ML estimates for possibly hypothetical materials (not calculations)

formula  symmetry  theory  remark  result
a-Y2O3/Si insulator-semiconductor interface  -  ML-r2SCAN with hybrid band edges, after melting in r2SCAN  this method failed a lab check  electron injection barrier 1.56 eV
Bi2SiO5(100) deposited on CaMnO3(010)  -  ML-r2SCAN+rVV10  this method failed a lab check  work of separation 2.53 J/m2
Ta11Cr  Cmmm  ML-GGA-PBEsol  -  predicted band gap 0.00 eV
(11-20)-oriented HfZr6Nb2Te3C6 surface  P3m1  ML-r²SCAN  -  electron work function 3.59 eV